Calculated results with some random noise added

ferroelectric orthorhombic HfO2, nearest-neighbor pair of the oxygen vacancy and a Si_Hf substitution
functional: approximate HSE06
energy lowering upon pairing, Si_Hf(0) + v_O(0) → Si_Hf–v_O(0): 0.69 eV